Neural-network predictions for known or invented materials (not simulated directly):

Interstitial F in BaCuF4 (Cmc21) was studied in ML-r2SCAN with HSE06 band edges (remark: further charges may be stable), where its transition level ε(+/0) measured from the VBM equals 0.70 eV.